Crystal, Space group, Method, Remark, Result
Mn3Ni2RhP3, Amm2, ML-r2SCAN, -, estimated band gap 0.0 eV
"MoSe2(0001)/RuAs2(010) heterointerface, fit 2", -, ML-r²SCAN+rVV10 with HSE06 band edges, -, valence offset (film less substrate) 0.3 eV
Zr in Rh at 600 K, -, ML-r2SCAN, -, free energy of segregation to grain boundaries -0.6 eV
C2H6BiN9OS, P-1, ML-r²SCAN+rVV10, -, electron effective mass 3 m_e
Rb2Ni(SO4)F3, P21/c, ML-r²SCAN+U, -, hole mass 9 m_e
amorphous (ZnO)0.56(SiO2)0.21(GeO2)0.14(WO3)0.09, -, ML-r2SCAN, a learned potential made the glass, static dielectric constant 10
Li(110) on B-terminated aluminium diboride-type HfB2(0001), -, ML-r²SCAN+rVV10, this method failed a lab check, work of separation 3.9 J/m²
Al(111) on rock salt-type TaC(110), -, ML-r²SCAN+rVV10, this method failed a lab check, work of separation 3.6 J/m²